According to ML-r2SCAN meta-GGA, monoclinic La3Ir2Sn4 (C2/m) has a universal anisotropy index of 1.2.
At the ML-r2SCAN meta-GGA level, cubic Mg3ScZn6In2Ir3 (Pn-3m) shows a universal anisotropy index of 1.1.
According to ML-r2SCAN meta-GGA, orthorhombic Ba2YBi4O8 (Cmmm) has a universal anisotropy index of 2.8.
At the ML-r²SCAN+rVV10 level, tetragonal K3HfS29 (I4/m) shows a universal anisotropy index of 1.0.
At the ML-r2SCAN meta-GGA level, Eu3Np3Cd2Ga2O17 (P-1) shows a universal anisotropy index of 0.26.
At the ML-r2SCAN meta-GGA level, tetragonal MgGa5Sn (P4/mmm) shows a universal anisotropy index of 2.8.
According to ML-r2SCAN meta-GGA, orthorhombic Sc5NbRu6 (Immm) has a universal anisotropy index of 0.4.
At the ML-r2SCAN meta-GGA level, orthorhombic Nb2Cr3Rh12W3 (Cmcm) shows a universal anisotropy index of 0.16.